Predictions of a model fitted to DFT for materials that may not exist.

With ML-hybrid DFT (HSE06), we obtain for K₂NiHC₂I₃N₂ [I4/mmm, tetragonal] a predicted energy band gap of 2.91 eV.
Calculations on Mg₂AgTe₆Se₃ [I4mm, tetragonal] with ML-hybrid DFT (HSE06) yield a predicted energy band gap of 0.00 eV.
With ML-hybrid DFT (HSE06), we obtain for Ra₆Ac₂GdNb₃O₁₈ [Cm, monoclinic] a predicted energy band gap of 4.45 eV.
Calculations on CoSc₂ZrO₆ [R3, rhombohedral] with ML-hybrid DFT (HSE06) yield a predicted energy band gap of 4.57 eV.
Calculations on HfSc₇Al₂Sn₆Ir₁₆ [Amm2, orthorhombic] with ML-hybrid DFT (HSE06) yield a predicted energy band gap of 0.00 eV.
Calculations on GeCrSbO₆ [P4₂nm, tetragonal] with ML-hybrid DFT (HSE06) yield a predicted energy band gap of 3.84 eV.
Calculations on Nb₂IrGa₂ [P4/nmm, tetragonal] with ML-hybrid DFT (HSE06) yield a predicted energy band gap of 0.00 eV.
With ML-hybrid DFT (HSE06), we obtain for NbMnPd₄ [C2/m, monoclinic] a predicted energy band gap of 0.00 eV.
With ML-HSEsol, we obtain for Na₄GeTe₄ [Aea2, orthorhombic] a predicted energy band gap of 1.54 eV.
With ML-hybrid DFT (HSE06), we obtain for TlMnVSe₃ [Cmcm, orthorhombic] a predicted energy band gap of 0.36 eV.
With ML-hybrid DFT (HSE06), we obtain for AuIn₃N₄ [I-42m, tetragonal] a predicted energy band gap of 0.00 eV.
With ML-hybrid DFT (HSE06), we obtain for Sr₂CaSn₃Ge₃Pt₆ [P4/mmm, tetragonal] a predicted energy band gap of 0.00 eV.
Calculations on NaAsTe [R-3m, rhombohedral] with ML-hybrid DFT (HSE06) yield a predicted energy band gap of 0.72 eV.
With ML-hybrid DFT (HSE06), we obtain for Eu₂VF₈ [P-1, triclinic] a predicted energy band gap of 0.05 eV.
Calculations on alpha-lead tetragermanate with ML-hybrid DFT (HSE06) yield a predicted energy band gap of 5.06 eV.
With ML-DD-RSH-CAM with spin-orbit coupling, we obtain for Ra₂Cd₉Te₅Se₆ [I-4m2, tetragonal] a predicted energy band gap of 1.71 eV.
With ML-hybrid DFT (HSE06), we obtain for cobalt antimonate (CoSb₂O₆) [Cc, monoclinic] a predicted energy band gap of 1.99 eV.
Calculations on K₂LaTlCr₂S₆ [R-3m, rhombohedral] with ML-hybrid DFT (HSE06) yield a predicted energy band gap of 0.78 eV.
Calculations on Rb₃TeRhS₆ [R-3c, rhombohedral] with ML-hybrid DFT (HSE06) yield a predicted energy band gap of 2.06 eV.
Calculations on CaHgF5 [P21/c] with ML-hybrid DFT (HSE06) yield a predicted energy band gap of 1.76 eV.
Calculations on MnAl₅ZnAs₃S₅ [P312, trigonal] with ML-G0W0 with spin-orbit coupling yield a predicted energy band gap of 2.82 eV.
Calculations on OsOF2 [Pca21] with ML-hybrid DFT (HSE06) yield a predicted energy band gap of 1.66 eV.
With ML-hybrid DFT (HSE06), we obtain for ThCu16Si14As23P7 [Pmm2] a predicted energy band gap of 0.00 eV.
Calculations on BaK2PdF6 [P21/c] with ML-hybrid DFT (HSE06) yield a predicted energy band gap of 4.32 eV.
With ML-hybrid DFT (HSE06), we obtain for Ca₈Mo₁₅SbO₃₂ [C2, monoclinic] a predicted energy band gap of 2.07 eV.
With ML-hybrid DFT (HSE06), we obtain for Ga2SeS [C2/c] a predicted energy band gap of 2.23 eV.
Calculations on magnesium germanium nitride (MgGeN₂) [I-42d, tetragonal] with ML-DD-r²SCANH yield a predicted energy band gap of 4.68 eV.
With ML-hybrid DFT (HSE06), we obtain for BaCdSe₂ [Pnma, orthorhombic] a predicted energy band gap of 2.07 eV.
Calculations on SrGa₂Ge₂O₈ [P2₁/c, monoclinic] with ML-hybrid DFT (HSE06) yield a predicted energy band gap of 5.19 eV.
With ML-hybrid DFT (HSE06), we obtain for RbYBeTe₃ [Pnma, orthorhombic] a predicted energy band gap of 2.09 eV.
With ML-hybrid DFT (HSE06), we obtain for Ba5Ge2N6 [P212121] a predicted energy band gap of 2.48 eV.
With ML-DD-r²SCANH with spin-orbit coupling, we obtain for ScInO₃ [P6₃cm, hexagonal] a predicted energy band gap of 4.55 eV.